Estimated by a model fitted to DFT

HfZrO4 (Pc), C_O-Fe_Hf complex, an ordered alloy; surrogate HSE06 (remark: shallow levels aren't counted); +5/+4 charge-state transition energy above the VBM 1.83 eV
monoclinic HfO2, In on Hf's site next to La on Hf's site; surrogate HSE06; binding energy at E_F = the host's own trapped hole's level 0.9 eV
baddeleyite (ZrO2), vacant O site directly beside the F interstitial; ML-HSE06 (remark: shallow levels aren't counted); transition level above valence band (+1/0) 4.18 eV
α-GaN, Ag_Ga-N_Ga complex; surrogate HSE06 (remark: shallow levels aren't counted); transition level above valence band (0/-1) 1.8 eV